Estimates from a network trained on simulations for known or invented materials

formula; method; remark; n-SBH [eV]
interface between TiCo₃ and zinc oxide (0001̄); ML-r²SCAN with HSE06 band edges; this method failed a lab check; 0.11